Surrogate-model predictions

Calculations on Hf5Te4(100) deposited on TiN(100) with ML-predicted r2SCAN+rVV10 yield a work of separation of 0.56 J/m².
With ML-predicted r2SCAN+rVV10, we obtain for Pt5Se4(001) deposited on Ta5B6(010) a work of separation of 2.18 J/m².
Calculations on Fm-3m HfN(100) on Pmc21 InGaN2(010) [wurtzite (10-10)] with ML-predicted r2SCAN+rVV10 (remark: this method failed a lab check: work of separation) yield a work of separation of 2.55 J/m².
With ML-predicted r2SCAN+rVV10, we obtain for Pmn21 Cu2ZnSiS4(010) on I-42m Cu2CdGeTe4(103) a work of separation of 0.35 J/m².
With ML-predicted r2SCAN+rVV10, we obtain for CuAu(110) deposited on Sb2TeSe2(0001) (remark: this method failed a lab check: work of separation) a work of separation of 0.95 J/m².
Calculations on TiO(001) deposited on Pt(100) with ML-predicted r2SCAN+rVV10 yield a work of separation of 4.29 J/m².
Calculations on InP(100) deposited on CsCl(110) with ML-predicted r2SCAN+rVV10 yield a work of separation of 0.5 J/m².
With ML-predicted r2SCAN+rVV10, we obtain for YCo5(0001) deposited on CsAu(110) (remark: this method failed a lab check: work of separation) a work of separation of 1.49 J/m².
Calculations on Pt(111) on Ta-terminated TaN(0001) (ε-TaN type) with ML-predicted r2SCAN+rVV10 (remark: this method has passed no lab check, and failed one on pairs that react) yield a work of separation of 6.45 J/m².
With ML-predicted r2SCAN+rVV10, we obtain for Rb2O(110) deposited on SiGe(110) a work of separation of 1.36 J/m².
Calculations on TiGa3(001) deposited on Y3GaO6(110) with ML-predicted r2SCAN+rVV10 (remark: this method failed a lab check: work of separation) yield a work of separation of 1.11 J/m².
With ML-predicted r2SCAN+rVV10, we obtain for P4/mmm K2PdCl4(100) on P-3m1 CaMg2Bi2(0001) a work of separation of 0.49 J/m².